{"compound": "hexagonal Co(0001)/hexagonal GdInO3(10-10)", "method": "ML-r²SCAN+rVV10", "remark": "this method failed a lab check", "W_sep [J m-2]": 1.64}
{"compound": "rock-salt LiI(100)/cubic Ge(100), coincidence cell 4", "method": "ML-r²SCAN+rVV10", "remark": "this method failed a lab check", "W_sep [J m-2]": 0.44}
{"compound": "cubic TaN(100)/trigonal SiO2(01-11)", "method": "ML-r²SCAN+rVV10", "remark": "this method failed a lab check", "W_sep [J m-2]": 1.81}
{"compound": "fcc Th(111)/trigonal SrMg2Sb2(0001)", "method": "ML-r²SCAN+rVV10", "remark": "this method failed a lab check", "W_sep [J m-2]": 1.32}
{"compound": "orthorhombic TiGe2(010)/orthorhombic Ba2ZnAs2(010)", "method": "ML-r²SCAN+rVV10", "remark": "this method failed a lab check", "W_sep [J m-2]": 0.87}
{"compound": "rock-salt TbTe(100)/rhombohedral Sr2NI(0001)", "method": "ML-r²SCAN+rVV10", "remark": "this method failed a lab check", "W_sep [J m-2]": 0.29}
{"compound": "cubic Ni3Ge(100)/hexagonal BeO(11-20)", "method": "ML-r²SCAN+rVV10", "remark": "this method failed a lab check", "W_sep [J m-2]": 1.24}
{"compound": "rutile RuO2(101)/tetragonal BaO2(001), coincidence cell 3", "method": "ML-r²SCAN+rVV10", "remark": "this method failed a lab check", "W_sep [J m-2]": 0.64}